# Machine-learning estimates (not calculations)

Compound; Method; Remark; Work per unit area to separate the interface into two free surfaces [J m⁻²]
cubic TaN(100) grown on rhombohedral ZnSnF6(01-12); ML-r2SCAN+rVV10; this method failed a lab check; 2.00